Within ML-r2SCAN, orthorhombic Y₂Au₅Ga₃ (Cmc2₁, #36) is found to have a reflectance (650 nm) of 61 %. Within ML-r2SCAN, HfMn4Zn (F-43m) is found to have a reflectance (650 nm) of 61 %. tetragonal Yb₂Ga₁₁Co₃Pd₄ (P4̄m2, #115) was studied in ML-r2SCAN, where its reflectance (650 nm) equals 56 %. Within ML-r2SCAN, tetragonal IrYCu₄In₂ (P4/mmm, #123) is found to have a reflectance (650 nm) of 56 %. Within ML-r2SCAN, orthorhombic LaZr₃Sc₅Co₄Ir (Amm2, #38) is found to have a reflectance (650 nm) of 55 %. Within ML-r2SCAN, cubic TiNiMgIn (F4̄3m, #216) is found to have a reflectance (650 nm) of 44 %. rhombohedral Sr₃Ir₇Si₂ (R3̄m, #166) was studied in ML-r2SCAN, where its reflectance (650 nm) equals 67 %. Within ML-r2SCAN, monoclinic Ni₂CuSn₄ (C2/m, #12) is found to have a reflectance (650 nm) of 63 %. Within ML-r2SCAN, tetragonal La₂Pt₃SnGe₄ (P4̄m2, #115) is found to have a reflectance (650 nm) of 53 %. Within ML-r2SCAN, hexagonal Ca₂ScLi₆Zn₉ (P6/mmm, #191) is found to have a reflectance (650 nm) of 76 %. Within ML-r2SCAN, orthorhombic YMo₃B₄ (Pmm2, #25) is found to have a reflectance (650 nm) of 55 %. Within ML-r2SCAN, rhombohedral Pt₂CuAg (R3m, #160) is found to have a reflectance (650 nm) of 66 %. Mo6Ga31 (P-1) was studied in ML-r2SCAN, where its reflectance (650 nm) equals 54 %. tetragonal Mg₂CoZn (P4/mmm, #123) was studied in ML-r2SCAN, where its reflectance (650 nm) equals 66 %. monoclinic La₄MnBi (C2/m, #12) was studied in ML-r2SCAN, where its reflectance (650 nm) equals 57 %. tetragonal Ta₄MoPt₅ (P4/mmm, #123) was studied in ML-r2SCAN, where its reflectance (650 nm) equals 62 %.